Estimates for ideal, clean interfaces

Cmcm NbB(001) on R-3c GaF3(0001) | ML-r2SCAN+rVV10 (remark: this method failed a lab check: work of separation) | ideal work of separation: 2.5 J/m²
tetragonal CdSnAs$_2$(110)/orthorhombic LaYO$_3$(100) interface | ML-r2SCAN+rVV10 | ideal work of separation: 1.2 J/m²
cubic CuS$_2$(110)/cubic Li$_2$Se(110) interface | ML-r2SCAN+rVV10 (remark: this method failed a lab check: work of separation) | ideal work of separation: 0.96 J/m²
tetragonal Hf$_3$Si$_2$(110)/monoclinic Ta$_2$O$_5$(100) interface | ML-r2SCAN+rVV10 (remark: this method failed a lab check: work of separation) | ideal work of separation: 3.12 J/m²
cubic Co(111)/orthorhombic Ta$_3$N$_5$(001) interface | ML-r2SCAN+rVV10 (remark: this method failed a lab check: work of separation) | ideal work of separation: 2.24 J/m²
P63mc Ru7B3(10-10) on C2/m Gd3BiO3(001) | ML-r2SCAN+rVV10 (remark: this method failed a lab check: work of separation) | ideal work of separation: 2.25 J/m²
P42/m PdS(110) on I-42d ZnSnSb2(110) | ML-r2SCAN+rVV10 | ideal work of separation: 0.97 J/m²
hexagonal C(0001)/cubic RhSi(111) interface | ML-r2SCAN+rVV10 | ideal work of separation: 0.69 J/m²
I41/a BaMoO4(001) on Pnma SrHfO3(001) | ML-r2SCAN+rVV10 | ideal work of separation: 1.11 J/m²
orthorhombic SrSn(010)/orthorhombic InBr(110) interface | ML-r2SCAN+rVV10 (remark: this method failed a lab check: work of separation) | ideal work of separation: 0.61 J/m²
P4/mmm FePd(001) on P63/mmc PdTe(10-10) | ML-r2SCAN+rVV10 | ideal work of separation: 2.62 J/m²
orthorhombic PtGe$_2$(101)/cubic AgI(110) interface | ML-r2SCAN+rVV10 (remark: this method failed a lab check: work of separation) | ideal work of separation: 0.67 J/m²
TaN(10$\bar{1}$1) [P$\bar{6}$m2]/orthorhombic La$_3$TaO$_7$(001) interface | ML-r2SCAN+rVV10 (remark: this method failed a lab check: work of separation) | ideal work of separation: 2.98 J/m²
hexagonal SrCuAs(0001)/orthorhombic Ag$_3$PS$_4$(010) interface | ML-r2SCAN+rVV10 | ideal work of separation: 0.87 J/m²
hexagonal Tm(0001)/cubic NdCd(111) interface | ML-r2SCAN+rVV10 | ideal work of separation: 2.21 J/m²
cubic HfC(100)/orthorhombic VB(111) interface | ML-r2SCAN+rVV10 | ideal work of separation: 3.72 J/m²